Task: estimate the ML-r2SCAN result for Ba5Pt2Zn5 [C2/m].
Answer: unscreened Drude plasma frequency ħω_p 2.8 eV

Task: estimate the ML-r²SCAN+rVV10 result for Hg2PoSe [Pmmn].
Answer: transverse acoustic velocity 1.09 km/s